Estimated by a model fitted to DFT

wurtzite GaN (P63mc), Mn on Ga's site next to Mn on Ga's site / ML-estimated hybrid DFT (HSE06) (remark: shallow levels aren't counted) / transition level ε(2+/+) measured down from the CBM 2.73 eV
baddeleyite (ZrO2), selenium substitutional on oxygen paired with a tungsten substitutional on zirconium / surrogate hybrid DFT (HSE06) (remark: shallow levels aren't counted) / transition level ε(2−/3−) measured from the VBM 5.21 eV
beta-Ga2O3 (C2/m), Lu on Ga's site next to Si on O's site / ML-estimated hybrid DFT (HSE06) (remark: shallow levels aren't counted) / transition level ε(−/2−) measured from the VBM 3.84 eV
diamond cubic Si (Fd-3m, cubic), chlorine at an interstitial site paired with vanadium at an interstitial site / ML-hybrid DFT (HSE06) (remark: shallow levels aren't counted) / transition level ε(2+/+) measured from the VBM 0.43 eV
hexagonal La2O3, titanium substitutional on lanthanum paired with a missing oxygen atom / ML-estimated hybrid DFT (HSE06) (remark: shallow levels aren't counted) / transition level ε(0/−) measured from the VBM 4.5 eV
zinc-blende GaAs (F-43m, cubic), chlorine substitutional on arsenic paired with an oxygen substitutional on arsenic / ML-estimated hybrid DFT (HSE06) (remark: shallow levels aren't counted) / transition level ε(+/0) measured from the VBM 1.27 eV
zinc-blende ZnSe (F-43m), N on Se's site next to interstitial O / estimated hybrid DFT (HSE06) (remark: shallow levels aren't counted) / transition level ε(+/0) measured from the VBM 0.02 eV
cubic Sc2O3, phosphorus substitutional on scandium paired with chlorine at an interstitial site / ML-predicted hybrid DFT (HSE06) / Eb ((P_{Sc}-Cl_{i})^{-} from P_{Sc}^{0} + Cl_{i}^{-}, isolated defects minus complex) 1.5 eV
α-quartz SiO2 (P3_221, trigonal), lithium at an interstitial site paired with interstitial oxygen / surrogate hybrid DFT (HSE06) (remark: shallow levels aren't counted) / transition level ε(+/0) measured from the VBM 2.7 eV
bixbyite In2O3 (Ia-3, cubic), beryllium substitutional on indium paired with a titanium substitutional on indium / ML-estimated hybrid DFT (HSE06) (remark: shallow levels aren't counted) / transition level ε(+/0) measured from the VBM 0.86 eV
HfZrO4 (Pc, monoclinic), selenium substitutional on oxygen paired with an yttrium substitutional on zirconium, long-range-ordered alloy / ML-hybrid DFT (HSE06) / Eb ((Se_{O}-Y_{Zr})^{3-} from Se_{O}^{2-} + Y_{Zr}^{-}, isolated defects minus complex) 0.06 eV
anatase TiO2 (I41/amd), In on Ti's site next to interstitial C / ML-estimated hybrid DFT (HSE06) / Eb ((In_{Ti}-C_{i})^{2-} from In_{Ti}^{-} + C_{i}^{-}, isolated defects minus complex) 0.15 eV
alpha-Al2O3 (R-3c, rhombohedral), missing aluminum atom paired with a missing aluminum atom / estimated hybrid DFT (HSE06) / Eb ((v_{Al}-v_{Al})^{0} from v_{Al}^{0} + v_{Al}^{0}, isolated defects minus complex) 1.46 eV
monoclinic HfO2 (P2_1/c, monoclinic), carbon substitutional on oxygen paired with chromium at an interstitial site / ML-predicted hybrid DFT (HSE06) (remark: shallow levels aren't counted) / transition level ε(+/0) measured from the VBM 2.95 eV
MgO (Fm-3m, cubic), carbon interstitial migration, rock-salt, q = -2 / estimated hybrid DFT (HSE06) / migration barrier 2.23 eV
wurtzite ZnO (P6_3mc, hexagonal), carbon substitutional on oxygen paired with manganese at an interstitial site / ML-estimated hybrid DFT (HSE06) (remark: shallow levels aren't counted) / transition level ε(+/0) measured from the VBM 2.15 eV